ML-r2SCAN meta-GGA predicts that BePdF6 in R-3 (at 300 K) has an isotopically pure κph of 9.6 W m-1 K-1.

ML-HSE06 + SOC gives In0.3125Ga0.6875P/Al0.1875Ga0.8125As on In0.1875Al0.8125P(001) (remark: this method failed a lab check) a band offset CBM(Al0.1875Ga0.8125As) − CBM(In0.3125Ga0.6875P) of -0.08 eV.

ML-r2SCAN meta-GGA predicts that AgBa6Si2 in Immm, No. 71 has an estimated Eg of 0.00 eV.

ML-r2SCAN meta-GGA gives Fe3CoPt in C2/m a modulus of rigidity (G) of 76 GPa.

ML-r2SCAN+rVV10 with HSE06 band edges predicts that the TiO2(101) (anatase structure)/Hf(0001) interface has a φBn of 0.01 eV.

an ML model of the study of a defect (r2SCAN+rVV10, against HSE06's band edges) gives the point defect H_{i} in MoTe8W3 in P-6m2, No. 187 (remark: further charges may be stable) an E_f(defect) at EF = (EV + EC)/2 for the most favorable chemical potentials of 1.21 eV.

ML-r2SCAN meta-GGA gives the (113) surface of CoSe3WZr2 in Cmcm, No. 63 a surface formation energy of 0.71 J m⁻².

ML-HSE06 + SOC gives In0.125Ga0.875N/Mg0.375Cd0.125Zn0.5O on GaN(0001) (remark: this method failed a lab check) a band offset CBM(Mg0.375Cd0.125Zn0.5O) − CBM(In0.125Ga0.875N) of 0.15 eV.

ML-r2SCAN with hybrid band edges predicts that the Sm0.6Ta0.4O1.9/GaN interface (remark: a learned potential made the glass; this method failed a lab check; 4f levels left out) has a conduction-band offset ΔEc (Sm0.6Ta0.4O1.9 minus GaN) of 1.63 eV.

ML-r2SCAN meta-GGA predicts that Os2Sb2Tc2Ti3 in R-3m, No. 166 has a bulk modulus B0 of 221 GPa.

ML-HSE06 hybrid DFT predicts that BiGaRaS4 in Fddd, No. 70 has an estimated Eg of 2.61 eV.

ML-r2SCAN+rVV10 gives Fm-3m SrO(100) grown on C2/m In2Si2O7(110) (remark: this method failed a lab check) a work of separation (WoS) of 1.17 J m⁻².